These calculated values have been blurred a little, so none is exact

At the approximate r2SCAN meta-GGA level, Si migration by the interstitial mechanism in ZnTe (F-43m) (zinc-blende, charge +2) shows a migration barrier in all three dimensions of 1.58 eV.